Machine-learning estimates, not calculations

Calculations on a SrTl(111) [Pm3̄m]/Ni₂Si(001) [Pnma] stack with estimated r²SCAN+rVV10 yield an interfacial work of separation of 2.3 J/m².

Calculations on a LaCd(111) [Pm3̄m]/Fe₄N(111) [Pm3̄m] stack with estimated r²SCAN+rVV10 yield an interfacial work of separation of 2.9 J/m².